{"formula": "MnWAs2", "sg": "P-6m2, no. 187", "case": "(10-11) surface", "xc": "ML-GGA-PBEsol", "surface energy [J/m2]": 1.5}
{"formula": "In0.51P0.49O1.99 glass", "xc": "ML-r2SCAN+rVV10", "remark": "a learned potential made the glass", "modulus of elasticity [GPa]": 71}
{"formula": "double-layer Li2TeO3", "xc": "ML-r2SCAN+rVV10", "remark": "this method failed a lab check", "work of separation [J/m2]": 0.27}
{"formula": "Al", "sg": "Fm-3m", "case": "dilute Cu solute", "xc": "ML-r²SCAN", "enthalpy of dissolution of the solute from its elemental form [eV]": -0.1}
{"formula": "Co2C", "sg": "P-31m", "case": "(0001) surface", "xc": "ML-r²SCAN", "workfunction [eV]": 5.1}
{"formula": "Ga6Ge6Sb27Se6Te55 glass", "xc": "ML-HSE", "remark": "a learned potential made the glass", "predicted gap without tail states [eV]": 1.3}
{"formula": "Ti0.36La0.31Ta0.2Al0.13O1.88 glass", "xc": "ML-r2SCAN+rVV10", "remark": "a learned potential made the glass", "mass per unit volume [g/cm^3]": 5.7}
{"formula": "Pb3GeO5", "sg": "P21, no. 4", "case": "at T = 300 K", "xc": "ML-r²SCAN", "κ_lat without phonon-isotope scattering [W/mK]": 0.9}
{"formula": "Co57N29P14 glass", "xc": "ML-r²SCAN", "remark": "a learned potential made the glass", "formation energy E_f [eV/atom]": 0.0}
{"formula": "ML BiOCl in contact with Pb(111)", "xc": "ML-r2SCAN+rVV10", "ideal work of separation (unrelaxed) [J/m2]": 0.3}
{"formula": "Cs3WO3F3", "sg": "R3, no. 146", "xc": "ML-r²SCAN", "hole effective mass mh* [m_0]": 20}
{"formula": "Ca2Rh2B", "sg": "R-3, no. 148", "case": "(01-12) surface", "xc": "ML-r²SCAN", "workfunction [eV]": 3.0}